Surrogate-model predictions for materials that may not exist (not calculations):

formula; space group; case; method; remark; (0/-) acceptor level above the valence band [eV]
M'-type GdTaO4; -; interstitial Gd; ML-r2SCAN with HSE06 band edges; further charges may be stable; 5.09
Al2Si2O7; C2/c; substitutional P on the Si site; ML-HSE; further charges may be stable; 5.74